Machine-learning estimates, not calculations

The 1NN complex of a single Sc atom replacing Ti with Mo substituting for Ti in tetragonal SrTiO3 was studied in ML-HSE06, where its pair binding energy for a Fermi level at the host's own trapped hole's level equals 0 eV.
Within estimated HSE06, the F-on-O substitution immediately neighbouring a single Ga atom replacing Sc in bixbyite Sc2O3 is found to have a binding energy of the -1 complex of 1.12 eV.
Within ML-estimated HSE06, the Mg_Ti-S_O pair in rutile TiO2 (space group P42/mnm) (remark: shallow levels aren't counted) is found to have a +6/+4 thermodynamic level (from VBM) of 0.69 eV.
The C_Se-Ge_W pair in 2H-WSe2 (space group P63/mmc) was studied in ML-predicted HSE06, where its binding energy (positive if they attract) (Fermi level at the valence band's top) equals 0.19 eV.
Within ML-predicted HSE06, a single B atom replacing Ga paired with Na at a site normally held by Ga at nearest-neighbour distance in zinc-blende GaAs (space group F-43m) is found to have a Fermi-level-dependent binding energy at the conduction band's bottom of 0.21 eV.
Zr replacing a Ge atom next to a F_i interstitial in rutile GeO2 was studied in ML-HSE06 (remark: shallow levels aren't counted), where its 0/-1 charge-state transition energy above the VBM equals 1.07 eV.
The 1NN complex of K substituting for Zr with the Ca-on-Zr substitution in monoclinic ZrO2 (space group P21/c) was studied in estimated HSE06 (remark: shallow levels aren't counted), where its -1/-3 level below the conduction band minimum equals 3.5 eV.
Within surrogate HSE06, a complex of an interstitial Mn atom and Ba on the Hf sublattice at nearest-neighbour separation in polar orthorhombic HfO2 (space group Pca21) (remark: shallow levels aren't counted) is found to have a (+2/+1) level measured from the valence band maximum of 1.96 eV.
Within ML-HSE06, Ca on F's site next to Cl on F's site in CaF2 (space group Fm-3m) is found to have a binding energy of the -1 complex of 0.79 eV.
A nearest-neighbor pair of lutetium on the gallium site and substitutional gallium on the nitrogen sublattice in wurtzite GaN was studied in ML-estimated HSE06, where its E_B (neutral) equals 0.1 eV.
Within ML-estimated HSE06, the Ag_Si-O_N pair in Si2N2O (space group Cmc21) is found to have a E_B (neutral) of 5.71 eV.
A S atom occupying a C site next to a Cu_i interstitial in 4H-SiC was studied in ML-estimated HSE06 (remark: shallow levels aren't counted), where its transition level for +1/0 relative to the VBM equals 2.92 eV.